Machine-learning estimates for materials that may not exist (not first-principles results):

ML-r2SCAN meta-GGA run on cubic CsHgF₃ (Pm3̄m, #221) finished: estimated volume deformation potential of the minimum direct band gap = -2.02 eV
ML-r2SCAN meta-GGA run on trigonal Mg₂Rh₃Ge (P3̄m1, #164) finished: universal elastic anisotropy (AU) = 0.039
ML-r2SCAN meta-GGA run on cubic Cd₆SnO₈ (Fm3̄m, #225) finished: density = 7.45 g cm⁻³
ML-r2SCAN meta-GGA run on orthorhombic La₁₀In₂Ga₂FeW₆ (C222, #21) finished: imaginary relative permittivity (2nk) at 633 nm = 22.8
ML-r2SCAN+rVV10 and r2SCAN run on monoclinic La₄Zn₃CdAg₄As₆N₂ (P2/m, #10) finished: conduction-band Fröhlich electron–phonon coupling constant = 0.50
ML-r2SCAN+U run on rhombohedral Zn₂Sn₂Ta₂O₉ (R3̄m, #166) finished: 11 component of the elastic stiffness tensor in Voigt notation = 185 GPa
ML-r2SCAN meta-GGA run on triclinic La₆InSn₃PF₃₀ (P1̄, #2) finished: electronic polarisability = 44.1 Å³ per formula unit
ML-r2SCAN meta-GGA run on rhombohedral Ag₂TiNb₆O₁₈ (R3̄, #148), 300 K finished: 50% thermal conductivity accumulation frequency = 99 cm⁻¹
ML-HSE06 + spin-orbit coupling run on junction between Ge and InP (substrate: Si(110)) finished: estimated bandgap of Ge = 0.362 eV
ML-r2SCAN meta-GGA run on KNbO2 (P63/mmc) finished: tensile modulus = 250 GPa
ML-r2SCAN meta-GGA run on rhombohedral LaAg₃Se₃ (R3̄, #148) finished: atomic volume = 25.3 Å^3/atom
ML-r2SCAN meta-GGA run on monoclinic MgGaO(PO₄) (P2₁/c, #14) finished: arithmetic mean of the phonon frequencies = 480 cm⁻¹
ML-r2SCAN+rVV10 run on orthorhombic Rh₅Ga₂P (Pbam, #55) finished: formation energy per atom including spin-orbit coupling = -0.61 eV per atom
ML-r2SCAN meta-GGA run on hexagonal SrPt₃B₂ (P6̄, #174) finished: ρ0λ product = 24.8 ×10⁻¹⁶ Ω m²
ML-r2SCAN meta-GGA run on tetragonal SrY₄Ag₅ (P4/mmm, #123) finished: Fermi-level density of states = 0.62 per eV per atom
ML-r2SCAN meta-GGA run on cubic W₃Sn (Pm3̄n, #223), neutral W vacancy, at the W-rich extreme finished: formation energy before relaxation = 1.69 eV